Approximate values from a learned model for possibly hypothetical materials

We ran ML-r2SCAN on one fluorine and one oxygen atom with their lattice sites swapped in FLaO (space group R-3m) (charge: 0) and found that its energy required to interchange two atoms on nearby lattice sites is 0.49 eV. When the (011) surface plane of Fe3GaSi2 (space group P212121) is calculated with ML-BEEF-vdW, on RPBE's structures, the H adsorption energy (BEEF-vdW) is -0.29 eV. When a single selenium impurity atom in Ni (space group P63/mmc) is calculated with ML-r2SCAN, the E_sol relative to the pure solute element is 0.51 eV. We ran ML-r2SCAN on La3TiP5 (space group P63/mcm) and found that its shear modulus μ is 46.8 GPa.